Estimates, from a fitted model

ML-estimated fundamental band gap [eV]
CrGeO4: 1.75
InP0.6Sb0.4: 0.60
Lu0.76Dy0.24VO4: 3.65
La1.6Tm0.4ZrS5: 1.70
Zn5.7AlSn0.3O8: 3.31
Rb2Te3Ge: 1.20
Ga0.8In0.2Sb: 0.54
H5Li1.5Tl4.5B11O22: 4.29
CsPd0.71Pt0.29I3: 1.11
Ge2Sb1.97In0.03Te2Se3: 0.76
B0.64In0.13Ga0.0575La0.1725N: 3.37
KBe2BBr2O3: 7.14
Ge4Te2.95S0.05Se: 0.64
Cd0.78Sr0.22SnO3: 3.40
SrLi2GeSe4: 2.54
Hg0.29Mn0.71S: 2.08